Calculated results with some random noise added

With approximate hybrid DFT (HSE06), we obtain for Fe migration by the vacancy mechanism in Sc2O3 (Ia-3) (bixbyite, on Sc's site, paired with a vacancy of Sc, charge -3, unpaired electrons: 5) an E$_m$ (3D) of 2.44 eV.